Learned estimates of DFT results for possibly hypothetical materials (not calculations):

compound  space group  case  method  remark  result
SnSb2Te4(0001) (R-3m) on Cu2ZnSnSe4(100) (I-4)  -  -  ML-r2SCAN+rVV10 with HSE06 band edges  -  hole barrier from the film into the substrate 0.74 eV
ordered Co3Ta0.5Nb0.5Se4  F-43m  selenium vacancy (V_{Se})  ML-r2SCAN with HSE06 band edges  further charges may be stable  (0/−) defect level above the top of the valence band 1.57 eV
Ga24H16Cd2N14O6  P-1  -  ML-r2SCAN+rVV10  -  bulk modulus B 48.9 GPa
Hf3Pd4Ge  Im-3m  (211) surface  ML-RPBE  -  E_ads(C) from RPBE 1.55 eV
PdCu3Ga8  P4/mmm  (101)-oriented surface  ML-RPBE  -  E_ads(H) from RPBE 0.20 eV
ScOs2  P63/mmc  (10-10) surface  ML-RPBE  -  E_ads(N) from RPBE -1.57 eV
BiOs2P2  P4/nmm  -  ML-r2SCAN+rVV10  -  estimated band gap 0.00 eV
tungsten carbide  P-6m2  -  ML-r2SCAN, quasi-harmonic to first order  -  direction-averaged linear expansion coefficient αL(300 K) computed with the r2SCAN functional 3.6 10⁻⁶/K
Mn3Co9Cu5Sb37  P21212  (110)-oriented surface  ML-r2SCAN  -  surface energy σ 0.72 J m-2
Li2MgTiO4  P-4m2  -  ML-r2SCAN  -  formation energy from the elements -2.83 eV atom⁻¹
Co2Pd14S7  P-43m  (100)-oriented surface  ML-r2SCAN  -  surface energy σ 1.04 J m-2
Ge7Sb10Te80Se3 glass  -  -  ML-r2SCAN with HSE06's shift  a learned potential made the glass; this method failed a lab check  estimated Tauc gap energy ET 0.52 eV